Compound	Symmetry	System	Method	Remark	Result
trigonal InGaTe	P3m1	(0001) slab	ML-r²SCAN	-	workfunction 3.99 eV
CoPtTe4 (2L)	-	-	ML-r2SCAN+rVV10	this method failed a lab check	work of separation 0.720 J/m2
interface between AlTc and amorphous HfO2	-	-	ML-r²SCAN	a learned potential made the glass	unrelaxed work of separation 2.31 J/m2
β-Al1.5In0.5O3/β-Ga2O3 heterostructure grown on β-Al0.75Ga1.25O3(010)	-	-	an ML model of a dielectric-dependent hybrid with spin–orbit coupling	this method failed a lab check	conduction band offset ΔEc (positive if lower in the first layer) -0.78 eV
interface between Ni3Ti and amorphous SiO2	-	-	ML-r²SCAN	a learned potential made the glass	unrelaxed work of separation 1.20 J/m2
KMn4GaSe2	P4/mmm	Se vacancy, in the growth that favours it most	ML-r2SCAN+rVV10 with HSE06 band edges	further charges may be stable	formation energy with the Fermi level at midgap 1.77 eV
amorphous Zr74Ge19In7 oxide	-	-	ML-r2SCAN+rVV10	a learned potential made the glass	density ρ 5.38 g cm⁻³
monoclinic Li4Ba3Si2N6	C2/m	-	ML-r²SCAN	-	hole effective mass mh* 1.50 m₀
monoclinic BaMgRe2PdO10	C2/c	-	ML-r²SCAN	-	hole effective mass mh* 8.0 m₀
WSi2/BP(001) metal-semiconductor junction	-	-	ML-r²SCAN	-	energy per unit interface area 2.04 J/m2
hexagonal Ti3Ir2Ga3	P-62m	neutral Ga vacancy (V_Ga), Ga-rich	ML-r²SCAN	-	E_f 2.07 eV
orthorhombic ZnAlON	Pca21	-	ML-r²SCAN	-	bulk elastic modulus 172 GPa
trigonal AuGa3	P-3m1	-	ML-r²SCAN	-	shear modulus of elasticity 18.4 GPa
BaSrCu2S3	Pnma	(100) surface	ML-r2SCAN+rVV10	-	ionization energy 3.24 eV
tetragonal RbAsPAu4	P4/mmm	-	ML-rev-vdW-DF2	-	predicted band-gap energy 0.00 eV
B2S3	P3121	(01-11) surface	ML-r²SCAN	-	ionization energy 6.33 eV
glassy titanium lanthanum hafnium oxide (La/(Ti+La+Hf) = 0.35, Hf/(Ti+La+Hf) = 0.19)	-	-	ML-r2SCAN+rVV10	a learned potential made the glass	density ρ 5.93 g cm⁻³
K2SrI4	I-42m	-	ML-r2SCAN+rVV10	-	εs 6.8
R32 Ga7Te10(01-12) on I-42d CuInSe2(110)	-	-	ML-r2SCAN+rVV10 with HSE06 band edges	-	valence band offset ΔEv (positive if lower in the substrate) 0.03 eV
triclinic Na6Ca3La2Ti3Ge3O21	P-1	Na self-interstitial (Na_i)	ML-r2SCAN with HSE06 band edges	further charges may be stable	(+1/0) donor level above the valence band 4.13 eV
glassy aluminum magnesium zirconium oxide (Mg/(Al+Mg+Zr) = 0.37, Zr/(Al+Mg+Zr) = 0.08)	-	-	ML-r²SCAN	a learned potential made the glass	total dielectric constant (electronic + ionic) 10.1
tetragonal ZrCr2Tc3	P4/mmm	-	ML-r²SCAN	-	predicted band-gap energy 0.00 eV
monoclinic Rb2Np2CeSe6	C2/m	-	ML-r2SCAN+rVV10	-	formation energy from the elements -1.82 eV atom⁻¹
Ca4LaSm3Ta6Ga2	Pmm2	-	ML-r²SCAN	4f levels left out	predicted band-gap energy 0.00 eV
hexagonal NH4MgBr3	P63	-	ML-r²SCAN	-	r2SCAN high-frequency relative permittivity 2.98
orthorhombic Ta2W6CoAl	Cmmm	(010) slab	ML-RPBE	-	Ead of C using RPBE 0.93 eV
YIr	Pm-3m	(110) surface	an ML model of the study of adsorption in HSE06+D4 (starting from r2SCAN's structures)	-	hydrogen adsorption energy E_ads at the HSE06-D4 level -1.22 eV
AlGaN2(100) [wurtzite (11-20)]/ZrSiO4(110) stack, lattice match 2	-	-	ML-r2SCAN+rVV10 with HSE06 band edges	-	valence band offset ΔEv (positive if lower in the substrate) 2.39 eV
monoclinic RbSr2Sc5Ta2Te2O21	P2/c	Ba on the Rb site (Ba_Rb)	ML-DD-RSH-CAM	further charges may be stable	(+1/0) donor level above the valence band 5.23 eV
amorphous B50As37Mg13 oxide	-	-	ML-r²SCAN	a learned potential made the glass	total dielectric constant (electronic + ionic) 5.80
cubic elemental iron	Fd-3m	dilute Cu dopant	ML-r²SCAN	-	enthalpy of solution from the pure element 0.65 eV
rhombohedral CsNdTe2	R-3m	at 300 K	ML-r2SCAN+rVV10	-	lattice thermal conductivity without isotope scattering 2.16 W m-1 K-1